Neural-network predictions (not simulated directly).

Within ML-r²SCAN, K$_2$GaAlTe$_4$ [I$\bar{4}$2m] is found to have a largest thickness-shear coupling k² of 0.9 %.
AgGeMoRhS2 [P213] was studied in ML-r²SCAN, where its largest thickness-shear coupling k² equals 0.7 %.
Mg7Cd8HgSe16 [P3m1] was studied in ML-r²SCAN+rVV10 and r²SCAN, where its largest thickness-shear coupling k² equals 3.8 %.
Within ML-r²SCAN, CuSn2GaS4 [I-42m] is found to have a largest thickness-shear coupling k² of 5.5 %.
SrSn$_4$O$_9$ [C2] was studied in ML-r²SCAN, where its largest thickness-shear coupling k² equals 10.8 %.
AlSi$_3$P$_2$ [P1] was studied in ML-r²SCAN, where its largest thickness-shear coupling k² equals 0.0 %.
Sr2ZnNiO5 [P-62m] was studied in ML-r²SCAN+U and HSE06, where its largest thickness-shear coupling k² equals 0.6 %.
BaMg2MoN4 [R3c] was studied in ML-r²SCAN, where its largest thickness-shear coupling k² equals 2.6 %.
Within ML-r²SCAN, AgCNH2O2 [I-42d] is found to have a largest thickness-shear coupling k² of 0.9 %.
CeZr$_3$O$_8$ [P1] was studied in ML-r²SCAN, where its largest thickness-shear coupling k² equals 7.8 %.
Ga$_2$TeSe$_2$ [P3m1] was studied in ML-r²SCAN+rVV10 and r²SCAN, where its largest thickness-shear coupling k² equals 1.0 %.
MgIn2SiAs4 [I-42m] was studied in ML-r²SCAN, where its largest thickness-shear coupling k² equals 0.1 %.
Within ML-r²SCAN+rVV10 and r²SCAN, Bi$_2$Te$_2$S [R3m] is found to have a largest thickness-shear coupling k² of 2.8 %.
Within ML-r²SCAN, MgNi$_2$O$_3$ [Cmc2$_1$] is found to have a largest thickness-shear coupling k² of 12.5 %.
Within ML-r²SCAN, Ba$_2$Mg$_6$SiGeN$_8$ [Cm] is found to have a largest thickness-shear coupling k² of 1.3 %.
CdZn$_7$S$_8$ [F$\bar{4}$3m] was studied in ML-r²SCAN, where its largest thickness-shear coupling k² equals 0.4 %.
Sr$_5$OS$_4$ [I4] was studied in ML-r²SCAN+rVV10 and r²SCAN, where its largest thickness-shear coupling k² equals 0.7 %.
BeNi$_2$TeO$_6$ [Pc] was studied in ML-r²SCAN+U and HSE06, where its largest thickness-shear coupling k² equals 1.6 %.
Within ML-r²SCAN+rVV10 and r²SCAN, RaAg2GeSe3S [P1] is found to have a largest thickness-shear coupling k² of 1.2 %.
Be$_6$Si$_2$Sn$_3$GeP$_{12}$ [I$\bar{4}$] was studied in ML-r²SCAN, where its largest thickness-shear coupling k² equals 0.1 %.
Within ML-r²SCAN, LiTi$_2$CdAg$_5$S$_8$ [P2$_1$] is found to have a largest thickness-shear coupling k² of 3.3 %.
Sc$_3$YFe$_4$O$_{12}$ [Pm] was studied in ML-r²SCAN+U and HSE06, where its largest thickness-shear coupling k² equals 0.9 %.
LuNbSe$_4$ [P6$_2$22] was studied in ML-r²SCAN, where its largest thickness-shear coupling k² equals 0.2 %.
Within ML-r²SCAN, Sr$_2$TiO(PO$_4$)$_2$ [Cc] is found to have a largest thickness-shear coupling k² of 2.6 %.
Ba$_4$SrCaP$_4$ [C2] was studied in ML-r²SCAN+rVV10 and r²SCAN, where its largest thickness-shear coupling k² equals 1.8 %.
NbMnIrAl [F-43m] was studied in ML-r²SCAN, where its largest thickness-shear coupling k² equals 2.0 %.
PbSnS2 [R3m] was studied in ML-r²SCAN+rVV10 and r²SCAN, where its largest thickness-shear coupling k² equals 29.9 %.
SiSnGeTeP4 [Cm] was studied in ML-r²SCAN+rVV10 and r²SCAN, where its largest thickness-shear coupling k² equals 1.9 %.
LiInP$_2$O$_7$ [P2$_1$] was studied in ML-r²SCAN+U and HSE06, where its largest thickness-shear coupling k² equals 0.9 %.
GeSi$_2$S$_6$ [R3] was studied in ML-r²SCAN+rVV10 and r²SCAN, where its largest thickness-shear coupling k² equals 1.2 %.
TlBiP$_2$S$_6$ [P2$_1$] was studied in ML-r²SCAN, where its largest thickness-shear coupling k² equals 19.8 %.
Within ML-r²SCAN+rVV10 and r²SCAN, MgHgS$_2$ [Pmn2$_1$] is found to have a largest thickness-shear coupling k² of 7.2 %.